Machine-learning estimates, not calculations

zinc-blende GaAs, N on As's site next to Ni on Ga's site | ML-HSE06 | binding energy (positive if they attract) (Fermi level at the valence band's top) -0.02 eV
4H-SiC, Cr interstitial next to one Si atom in place of a host C atom | ML-HSE06 | fixed-charge binding energy (q = +1) 0.71 eV
ceria (CeO2) (Fm-3m), Ge_Ce-Be_i complex | estimated HSE06 | binding energy, neutral complex from neutral partners 1.76 eV
2H-MoS2 (P63/mmc), interstitial K next to interstitial K | estimated HSE06 | binding energy for all-neutral constituents -0.32 eV
zircon-type HfSiO4, Sn on Hf's site next to Ti on Si's site | ML-estimated HSE06 | pair binding energy at total charge -2 0.41 eV
anatase TiO2, Cu-on-Ti substitution and one Mn atom in an interstitial position side by side | ML-predicted HSE06 | neutral-state association energy 5.22 eV
β-Si3N4, complex of Sc replacing a Si atom and a Cr_i interstitial | surrogate HSE06 | binding energy, neutral complex from neutral partners 4.12 eV
theta-Al2O3, Sn_Al-C_i pair | ML-estimated HSE06 | neutral binding energy 1.69 eV
C (Fd-3m), 1NN complex of a single N atom replacing C with one O atom in place of a host C atom | surrogate HSE06 | binding energy evaluated at mid-gap 2.95 eV
monoclinic HfO2 (P21/c), Fe_Hf-Y_Hf pair | ML-estimated HSE06 | complex binding energy for total charge -3 -0.34 eV
bixbyite In2O3, complex of an interstitial C atom and Sn on the In sublattice at nearest-neighbour separation | surrogate HSE06 | binding energy with the Fermi level at the host's own trapped hole's level -1.54 eV
crystalline InGaZnO4, with Ga and Zn ordered in rows, Te occupying one O site with one Sc atom in place of a host Zn atom as its nearest neighbour | surrogate HSE06 | complex binding energy, Sc_Zn(+1) + Te_O(+4) → Sc_Zn–Te_O(+5) -1.06 eV